Estimated by a model fitted to DFT

Compound  Method  Remark  Result
ZrIr₃ (100)/BaMoO₃ (100) junction  ML-r2SCAN+rVV10  -  work of separation per unit area 3.58 J/m^2
P63/mcm Mn5Ge3(10-10) on P4/nmm Ta2Se(001)  ML-r2SCAN+rVV10  -  work of separation per unit area 0.59 J/m^2
K₂PtCl₄ (001)/SrZrN₂ (101̄4) junction  ML-r2SCAN+rVV10  -  work of separation per unit area 0.54 J/m^2
I41/amd HfSiO4(101) on P4/nbm BaAl2Te4(100)  ML-r2SCAN+rVV10  -  work of separation per unit area 0.42 J/m^2
La (001) coating on TaN (112̄0) (ε-TaN type)  ML-r2SCAN+rVV10  this method has passed no lab check, and failed one on pairs that react  interface separation energy 2.6 J/m^2
La(111) on BeO(11−20) (wurtzite structure)  ML-r2SCAN+rVV10  this method failed a lab check: a work of adhesion's change between two substrates  interface separation energy 1.02 J/m^2
TaRu (110)/La₂O₂Te (101) junction  ML-r2SCAN+rVV10  this method failed a lab check: work of separation  work of separation per unit area 1.56 J/m^2
BaPd (111)/Nb₃Si₂ (111) junction  ML-r2SCAN+rVV10  -  work of separation per unit area 2.14 J/m^2
YCrO₃ (001)/Mg₂Sn (110) junction  ML-r2SCAN+rVV10  -  work of separation per unit area 1.65 J/m^2
Ni₅Ge₃ (110)/BaPdS₂ (110) junction  ML-r2SCAN+rVV10  this method failed a lab check: work of separation  work of separation per unit area 1.36 J/m^2
Fm-3m Pt(111) on P63/mmc Ta4AlC3(0001)  ML-r2SCAN+rVV10  -  work of separation per unit area 5.91 J/m^2
Pnma ZrPtGe(101) on P21 AsS2(100)  ML-r2SCAN+rVV10  this method failed a lab check: work of separation  work of separation per unit area 1.98 J/m^2
Li (110)/CoB (001) junction  ML-r2SCAN+rVV10  -  work of separation per unit area 2.64 J/m^2
I4/m Ti4O5(100) on Cmc21 Rb2Se3(110)  ML-r2SCAN+rVV10  this method failed a lab check: work of separation  work of separation per unit area 1.24 J/m^2
Pm-3n Nb3Te(111) on P-3m1 SrZn2As2(0001)  ML-r2SCAN+rVV10  this method failed a lab check: work of separation  work of separation per unit area 2.73 J/m^2
LuMg (111)/Tm (0001) junction  ML-r2SCAN+rVV10  -  work of separation per unit area 2.25 J/m^2
Ta₅Si₃ (110)/SrTl (111) junction  ML-r2SCAN+rVV10  -  work of separation per unit area 2.25 J/m^2
P63/mmc Pt2B(0001) on P-6m2 ZrTe(11-20)  ML-r2SCAN+rVV10  -  work of separation per unit area 2.66 J/m^2
body-centered cubic W (100)/Mg (101̄1) junction  ML-r2SCAN+rVV10  -  work of separation per unit area 3.29 J/m^2
P4mm BaTiO3(100) on C2/m Al2O3(100)  ML-r2SCAN+rVV10  -  work of separation per unit area 2.05 J/m^2
Sb (0001) coating on rock salt-type TiN (001)  ML-r2SCAN+rVV10  this method has passed no lab check, and failed one on pairs that react  interface separation energy 0.71 J/m^2
Pbcn W2C(010) on Fm-3m Li2S(111)  ML-r2SCAN+rVV10  this method failed a lab check: work of separation  work of separation per unit area 1.6 J/m^2
MnF₂ (110)/Nd₂O₃ (0001) junction  ML-r2SCAN+rVV10  -  work of separation per unit area 1.17 J/m^2
Cd (0001)/LaBr₃ (101̄0) junction  ML-r2SCAN+rVV10  this method failed a lab check: work of separation  work of separation per unit area 0.28 J/m^2